Rough figures, taken from calculations and perturbed at random

- zinc-blende GaAs, Be-Si pair (Be$_\text{Ga}$–Si$_\text{As}$): approximate HSE binding energy of the complex for neutral defects (> 0 is attractive) 0.11 eV
- wurtzite GaN, O-Zn pair (O$_\text{N}$–Zn$_\text{Ga}$): approximate HSE binding energy of the complex for neutral defects (> 0 is attractive) 3.96 eV
- diamond cubic Si [Fd-3m, #227], Ge-Zn pair (Ge$_\text{Si}$–Zn$_\text{Si}$): approximate HSE binding energy of the complex for (Ge$_\text{Si}$–Zn$_\text{Si}$)$^{0}$ formed from Ge$_\text{Si}^{0}$ + Zn$_\text{Si}^{0}$ (> 0 is attractive) -0.08 eV
- diamond-cubic Ge [Fd-3m], Si on Ge's site next to a vacancy of Ge: approximate HSE binding energy of the complex for Fermi level in the middle of the gap (> 0 is attractive) -0.29 eV